These calculated values have been blurred a little, so none is exact

- 4H-SiC, first-neighbour pair formed by the P_C substitutional defect and the C vacancy: approximate HSE06 binding energy of the pair in charge state +2 0.24 eV
- crystalline InGaZnO4, with Ga and Zn ordered in rows, nearest-neighbour pair of the Zn-on-Ga substitution and one N atom in place of a host O atom: approximate HSE06 association energy for N_O(-1) + Zn_Ga(-1) → N_O–Zn_Ga(-2) -1.27 eV
- alpha-Al2O3 in R-3c, Zr at an Al site paired with interstitial H: approximate HSE06 +2/0 level, VBM-referenced 4.15 eV
- c-BN, extra H atom between lattice sites directly beside a single H interstitial: approximate HSE06 charge-neutral pair binding energy 3.17 eV